Machine-learning estimates for materials that may not exist.

According to ML-r²SCAN, a monoclinic W₂CuP₃(111) slab (C2/m, #12) has a work function of 4.83 eV.

At the ML-r2SCAN+rVV10 level, Pm3̄m TiRu(100)/Pm3̄m FeNi₃(110) (remark: this method failed a lab check) shows a work of separation of 5.07 J/m².

At the ML-r2SCAN+D3 level, amorphous As24S76 (remark: a learned potential made the glass) shows a formation energy of 0.00 eV/atom.

At the ML-r²SCAN level, triclinic TlGaSi₃O₈ (P1̄, #2) shows a hole mass of 6.7 m_e.